amorphous Al0.6Mg0.4O1.3 on monolayer MoTe2
functional: ML-r²SCAN with hybrid band edges
remark: a learned potential made the glass; this method failed a lab check
electron injection barrier: 2.09 eV

tungsten iodide W3I7 in C2/c, (010) surface
functional: ML-r2SCAN meta-GGA
ionisation energy: 5.96 eV

MnAl2 in Fm-3m
functional: ML-r2SCAN meta-GGA
room-temperature resistivity: 24.3 uOhm cm

a-Te-S (24 at.% S, balance Te)
functional: ML-r2SCAN meta-GGA
remark: a learned potential made the glass
zero-frequency dielectric constant: 32.3

PdSn3 on SiGe(110)
functional: ML-r²SCAN with HSE06 band edges
remark: this method failed a lab check
electron Schottky barrier: 0.83 eV

Sc2Yb7AsSCl14 in Pmmn
functional: ML-HSE06 hybrid DFT
electronic dielectric constant: 4.24

C6H6ClN3 in P2_1/c
functional: ML-r²SCAN+rVV10
shear modulus G: 5.4 GPa

TiCrLaCaO6 in Pc
functional: ML-r2SCAN meta-GGA
electron band mass: 1.58 m_0

interface of Pb0.5Ca0.5SnO3 with Pb0.5Sr0.5TiO3 on a (001) SrTiO3 substrate
functional: an ML model of a dielectric-dependent hybrid + SOC
remark: this method failed a lab check
conduction band offset of the second layer with respect to the first layer: -0.72 eV

tantalum chromium oxide TaCrO3 in R-3
functional: ML-HSE06 hybrid DFT
electronic dielectric constant: 8.3

Ti2TaTl intermetallic in Fm-3m
functional: ML-r2SCAN meta-GGA
room-temperature resistivity: 45.1 uOhm cm

Cr2GeO4 in Fddd, Co on Ge's site
functional: ML-HSE06 hybrid DFT
remark: further charges may be stable
E(−/0) - E_VBM: 0.94 eV